Estimated by a model fitted to DFT

Within ML-estimated r2SCAN, Cr atom at an interstitial site with charge +2 in HfZrO4 (ordered ferroelectric) is found to have a kinetic barrier to long-range diffusion of 2.26 eV. Mn in interstitial configuration in the 0 charge state in HfO2 (P21/c) (monoclinic) was studied in ML-estimated HSE06, where its long-range migration barrier equals 2.69 eV. Within estimated r2SCAN, mobile interstitial Sb carrying total charge +1 in GeO2 (α-quartz) is found to have a rate-limiting migration barrier of 0.78 eV. Within ML-predicted DFT-r2SCAN, interstitial vanadium diffusion in lanthanum sesquioxide (La2O3) (P-3m1) (hexagonal, q=0) is found to have a migration barrier of 1.37 eV. Within ML-estimated r2SCAN, the Nb_Si–V_Si complex in the -2 charge state in 4H-SiC is found to have a migration energy of 3.46 eV. Within estimated r2SCAN, the Hf interstitial, q = 0 in GaAs (zinc-blende) is found to have a migration enthalpy of 1.58 eV. Within surrogate r2SCAN, interstitially diffusing Ge [+4] in wurtzite BeO is found to have a long-range migration barrier of 2.7 eV. Within estimated r2SCAN, diffusing W interstitials in charge state 0 in zinc-blende CdTe is found to have a migration barrier of 0.97 eV. Within ML-HSE06, interstitially diffusing C with charge -2 in tetragonal ZrO2 is found to have an energy barrier for diffusion (excluding formation) of 1.58 eV. Ca in interstitial configuration in charge state +2 in LiTaO3 (R3c) (rhombohedral) was studied in ML-predicted HSE06, where its kinetic barrier to long-range diffusion equals 2.04 eV. The Br interstitial carrying total charge -1 in YF3 (Pnma) (orthorhombic) was studied in surrogate r2SCAN, where its migration enthalpy equals 0.85 eV. Within ML-predicted r2SCAN, migration of interstitial antimony in AlAs (F-43m) (zinc-blende, charge 0) is found to have a long-range migration barrier of 0.98 eV.